Estimated by a model fitted to DFT

{"formula": "h-BN", "case": "N_{B}–V_{N} complex", "xc": "ML-HSE", "complex binding energy (energy released on pairing) for (N_{B}–V_{N})^{•} formed from N_{B}^{×} + V_{N}^{•} [eV]": 2.3}
{"formula": "wurtzite AlN", "sg": "#186", "case": "Co_{i}–H_{i} complex", "xc": "estimated HSE", "complex binding energy (energy released on pairing) for neutral defects [eV]": 3.27}
{"formula": "cubic Sc2O3", "case": "C_{Sc}–F_{O} complex", "xc": "estimated HSE", "remark": "shallow levels aren't counted", "(2−/0) transition level above the valence band [eV]": 4.5}
{"formula": "wurtzite GaN", "sg": "P63mc", "case": "interstitial Cu next to interstitial Fe", "xc": "ML-predicted HSE", "complex binding energy (energy released on pairing) for (Cu_{i}–Fe_{i})^{×} formed from Cu_{i}^{•} + Fe_{i}^{×} + e⁻ [eV]": 0.88}
{"formula": "ZB GaAs", "case": "Si_{Ga}–Ta_{Ga} complex", "xc": "estimated HSE", "complex binding energy (energy released on pairing) for (Si_{Ga}–Ta_{Ga})^{•} formed from Si_{Ga}^{•} + Ta_{Ga}^{×} [eV]": 0.09}
{"formula": "tetragonal ZrO2", "sg": "#137", "case": "diffusion of interstitial Sb, net charge +5", "xc": "ML-HSE", "migration barrier [eV]": 2.87}
{"formula": "Si", "sg": "Fd-3m", "case": "vanadium migration by the interstitial mechanism, diamond-cubic, charge +3", "xc": "ML-predicted HSE", "migration barrier [eV]": 1.49}
{"formula": "α-Al2O3", "sg": "R-3c", "case": "Fe on Al's site next to Ge on Al's site", "xc": "surrogate HSE", "remark": "shallow levels aren't counted", "(2−/0) transition level above the valence band [eV]": 6.02}
{"formula": "zinc-blende InP", "sg": "#216", "case": "As_{In}–V_{P} complex", "xc": "ML-predicted HSE", "remark": "shallow levels aren't counted", "(1−/0) acceptor level above the valence band [eV]": 1.22}
{"formula": "monoclinic HfO2", "sg": "#14", "case": "Li_{i}–Ni_{i} complex", "xc": "ML-HSE", "remark": "shallow levels aren't counted", "(0/1+) donor level above the valence band [eV]": 5.01}
{"formula": "4H-SiC", "sg": "#186", "case": "Cr–vacancy pair moving on the Si sublattice, triply positive", "xc": "ML-HSE", "migration barrier [eV]": 5.53}
{"formula": "rutile GeO2", "sg": "P42/mnm", "case": "Cl on O's site next to a vacancy of Ge", "xc": "estimated HSE", "remark": "shallow levels aren't counted", "(0/1+) donor level above the valence band [eV]": 1.08}